Machine-learning estimates, not calculations

compound  case  method  result
bixbyite In2O3  substitutional fluorine on the oxygen sublattice next to an oxygen atom at an interstitial site  ML-predicted HSE06  defect-pair binding energy for F_O(+1) + O_i(+1) → F_O–O_i(+2) -0.33 eV
zinc-blende CdTe  -2 state of vacancy-assisted Ba on Cd sites (with V_Cd)  ML-HSE06  migration barrier 1.78 eV